Q: What does ML-r²SCAN give for B0.56Ta0.44O1.94 glass (remark: a learned potential made the glass)?
A: The static relative permittivity is 9.9.

Task: estimate the ML-r²SCAN result for Ga5PtY4 (space group P4/mmm).
Answer: ħω_p 3.81 eV